Estimated by a model fitted to DFT

| compound | method | work of interfacial separation [J m⁻²] |
|---|---|---|
| Pm (0001) on Ta₂AlC (0001) | ML-r2SCAN+rVV10 | 3.4 |